amorphous Si41Al36Ca12Zr11 oxynitride with 35% N
functional: ML-r²SCAN+rVV10
remark: a learned potential made the glass
Young's modulus: 136 GPa

a-W<sub>0.9</sub>N<sub>0.1</sub> (density 2.624 g/cm³)
functional: ML-r²SCAN+rVV10
remark: a learned potential made the glass
Young's modulus: 317 GPa

a-Nb<sub>2</sub>O<sub>5</sub>-TiO<sub>2</sub>-La<sub>2</sub>O<sub>3</sub> (31.2 mol% Nb<sub>2</sub>O<sub>5</sub> and 10.6 mol% La<sub>2</sub>O<sub>3</sub>, balance TiO<sub>2</sub>)
functional: ML-r²SCAN+rVV10
remark: a learned potential made the glass
Young's modulus: 91 GPa

a-H<sub>27</sub>N<sub>40</sub>Zn<sub>33</sub> (density 2.553 g/cm³)
functional: ML-r²SCAN+rVV10
remark: a learned potential made the glass
Young's modulus: 171 GPa

amorphous Co67B27Ti6
functional: ML-DFT-r2SCAN
remark: a learned potential made the glass; the modulus is about 15% above a fully relaxed glass's
Young's modulus: 198 GPa

a-Ta<sub>2</sub>O<sub>5</sub>-SiO<sub>2</sub>-P<sub>2</sub>O<sub>5</sub>-Al<sub>2</sub>O<sub>3</sub> (22.2 mol% Ta<sub>2</sub>O<sub>5</sub>, 19.8 mol% P<sub>2</sub>O<sub>5</sub> and 16.7 mol% Al<sub>2</sub>O<sub>3</sub>, balance SiO<sub>2</sub>)
functional: ML-r²SCAN+rVV10
remark: a learned potential made the glass
Young's modulus: 68 GPa

amorphous Co<sub>62</sub>P<sub>26</sub>Y<sub>12</sub> alloy
functional: ML-DFT-r2SCAN
remark: a learned potential made the glass; the modulus is about 15% above a fully relaxed glass's
Young's modulus: 144 GPa

a-Ge<sub>15</sub>Si<sub>39</sub>Te<sub>46</sub>
functional: ML-r²SCAN+rVV10
remark: a learned potential made the glass
Young's modulus: 32.1 GPa

a-C<sub>60</sub>H<sub>14</sub>N<sub>14</sub>Sc<sub>12</sub> (density 3.127 g/cm³)
functional: ML-r²SCAN+rVV10
remark: a learned potential made the glass
Young's modulus: 488 GPa

a-C<sub>0.78</sub>H<sub>0.22</sub> (density 1.873 g/cm³)
functional: ML-r²SCAN+rVV10
remark: a learned potential made the glass
Young's modulus: 158 GPa

a-C<sub>47</sub>H<sub>19</sub>La<sub>28</sub>N<sub>6</sub> (density 2.309 g/cm³)
functional: ML-r²SCAN+rVV10
remark: a learned potential made the glass
Young's modulus: 101 GPa

a-Ni<sub>44</sub>P<sub>38</sub>Si<sub>18</sub>
functional: ML-DFT-r2SCAN
remark: a learned potential made the glass; the modulus is about 15% above a fully relaxed glass's
Young's modulus: 116 GPa